Estimated by a model fitted to DFT

{"compound": "orthorhombic NiSi", "system": "vacancy-assisted diffusion of substitutional Y on Si sites", "method": "ML-estimated DFT (r2SCAN)", "migration barrier [eV]": 2.11}
{"compound": "ordered zinc-blende InGaAs2", "system": "Hf hopping between interstitial positions, 2+ charge state", "method": "ML-predicted hybrid DFT (HSE06)", "migration barrier [eV]": 1.32}